Estimates from a network trained on simulations (not simulated directly).

[ML-r²SCAN] NiIn₆Te₂ in P6̄2m, #189: longitudinal sound speed = 3.1 km/s
[ML-r2SCAN+rVV10] NiMo₉Si₆ in I4̄2m, #121: unscreened plasma energy of free electrons = 2.4 eV
[ML-r2SCAN shifted to the HSE06 gap] TaCaSbO₆ in P3̄1c, #163: Abbe number = 38
[ML-r²SCAN] Ru₂PdBa₂ in Immm, #71: elastic constant (C33) = 84 GPa